Estimates, from a fitted model

Columns: ML-estimated bandgap [electron volts]; ML-estimated bulk modulus [GPa]; ML-estimated high-frequency dielectric constant
NbAgAs2O8 [P21/c], 2.75, 53, 3.91
Cd0.5In2.19Gd0.06Ag0.25Te4, 0.76, 28.4, 9.0
Nb3Cr3PdPb6O20, 1.83, 105, 6.3
KBrO, 3.03, 16.0, 2.75
RbBa2BI2O3, 5.12, 26.3, 2.99
PbTe0.5Se0.35S0.12O0.03 [Fm-3m], 0.34, 45.6, 23.9
InAl(CuTe2)2, 1.45, 47.8, 8.5
Cr9Sn7Sb3Se23S2, 0.64, 45.6, 12.2